These calculated values have been blurred a little, so none is exact.

Approximate HSE06 hybrid DFT predicts the E<sub>seg</sub> (relative to bulk In<sub>0.5</sub>Ga<sub>0.5</sub>P) for Be in place of Ga or In at the interface of In0.5Ga0.5P on GaAs(001) (1.56×10¹⁴ per cm²) to be -0.2 eV.
Turning to S on P's site next to a vacancy of P in zinc-blende GaP (F-43m) (remark: the host may rearrange around S_P–v_P(0); S_P–v_P can rearrange into a lower defect; v_P can rearrange into a lower defect), the approximate HSE06 hybrid DFT pairing energy for neutral pair from neutral constituents (positive means attraction) amounts to about 1.92 eV.
Note on Te in place of As at the interface of AlAs on GaAs(001) (1.56×10¹⁴ per cm²): E<sub>seg</sub> (relative to bulk GaAs) with approximate r2SCAN meta-GGA is 0.0 eV.
Approximate r2SCAN with HSE06 band edges predicts the barrier height Φ<sub>Bn</sub> for WSi2 on Ge(001) to be about 0.67 eV.
Within the approximate PBE0 approximation, the pairing energy for (Ti<sub>Hf</sub>–H<sub>i</sub>) (q = -3) formed from Ti<sub>Hf</sub> (q = -2) + H<sub>i</sub> (q = -1) (positive means attraction) for titanium at the hafnium position adjacent to the hydrogen interstitial in HfO<sub>2</sub> (Pca2<sub>1</sub>, orthorhombic) takes the value about -0.23 eV.
The approximate HSE06 hybrid DFT result for the metastable (4+/5+) thermodynamic transition level below the conduction band edge of carbon at the oxygen position adjacent to the hydrogen interstitial in monoclinic HfO<sub>2</sub> (remark: C_O–H_i(+5) may not be converged) is about 2.7 eV.
Checked the approximate r2SCAN with HSE06 band edges barrier height Φ<sub>Bp</sub> for CdTe(110) with an Au overlayer (remark: this method failed a lab check: a barrier's change between two contacts on one III–V crystal; this method failed a lab check: a barrier's change between two nitrides or other such compounds on Si or Ge) and got about 1.53 eV.
Our approximate r2SCAN (VASP, on a learned potential's structure, mesh ang: 32, spin orbit: True) estimate of the segregation energy per defect for a Σ11(113) grain boundary in iridium with phosphorus replacing the host atom at the most spacious site is about -1.9 eV.
Estimated impurity energy at the interface relative to the Ge interior for O as an interstitial at the interface of Ge on Si(001) (0.84×10¹⁴ per cm²) (remark: a nearly equal site gives another shift) (approximate r2SCAN meta-GGA): about -1.64 eV.
For magnesium at the zirconium position adjacent to the fluorine interstitial in monoclinic ZrO<sub>2</sub> (remark: Mg_Zr–F_i(-1) can rearrange into a lower defect; Mg_Zr–F_i can rearrange into a lower defect), approximate HSE06 hybrid DFT gives the metastable (2-/1-) thermodynamic transition level above the valence band edge as 2.27 eV.
For the migration energy barrier along the [0 1 0] direction for lithium diffusing interstitially in ordered crystalline InGaZnO<sub>4</sub> (P2/m, monoclinic, singly positive), the approximate HSE06 hybrid DFT value is about 0.16 eV.
Next is I4<sub>1</sub>/amd ScVO<sub>4</sub>(100) with a P4<sub>2</sub>/nmc HfO<sub>2</sub>(101) overlayer, where approximate r2SCAN+rVV10 with HSE06 band edges puts the barrier height for electrons going from ScVO<sub>4</sub> to HfO<sub>2</sub> at 3.03 eV.
Note on an oxygen-site vacancy adjacent to the hydrogen interstitial in argutite (GeO<sub>2</sub>) (remark: the atom fills the vacancy): pairing energy for neutral pair from neutral constituents (positive means attraction) with approximate HSE06 hybrid DFT is 1.46 eV.
Here the barrier height for electrons going from PbF<sub>2</sub> to BaSiF<sub>6</sub> for Fm-3m PbF<sub>2</sub>(111) with a R-3m BaSiF<sub>6</sub>(11-20) overlayer is given by approximate r2SCAN+rVV10 with HSE06 band edges as 2.6 eV.
The pairing energy for (C<sub>O</sub>–W<sub>Hf</sub>) (q = +6) formed from C<sub>O</sub> (q = +4) + W<sub>Hf</sub> (q = +2) (positive means attraction) obtained with approximate r2SCAN meta-GGA for carbon at the oxygen position adjacent to tungsten at the hafnium position in HfZrO<sub>4</sub> (Pc, monoclinic, ordered alloy phase) (remark: the host may rearrange around C_O–W_Hf(+6); C_O–W_Hf(+6) may not be converged; the host may rearrange around C_O(+4)) is 0.29 eV.
[approximate r2SCAN meta-GGA] The band line-up shift (Si<sub>0.5</sub>Ge<sub>0.5</sub> minus Si) for an interfacial Pb_Ge or Pb_Si defect in the Si<sub>0.5</sub>Ge<sub>0.5</sub>/Si(001) heterostructure (0.84×10¹⁴ cm⁻²) (remark: the alloy is an ordered stand-in) is 0.02 eV.
Entry for a gallium-on-antimony antisite defect adjacent to silicon at the antimony position in cubic GaSb (remark: Ga_Sb(0) may not be converged): approximate HSE06 hybrid DFT pairing energy for neutral pair from neutral constituents (positive means attraction) = 0.12 eV.
Applied to the fluorine–vacancy pair moving on the oxygen sublattice in monoclinic ZrO<sub>2</sub> (P2<sub>1</sub>/c, monoclinic, singly positive), approximate r2SCAN meta-GGA gives the E<sub>m</sub> (3D, upper bound) as 2.93 eV.
